# Machine-learning estimates for possibly hypothetical materials

ML-r²SCAN predicts that a neutral S vacancy (V_S) in orthorhombic Zn₃NbS₄ (Pnma) has a M_tot(with vacancy) − M_tot(pristine) of 0.01 μ_B.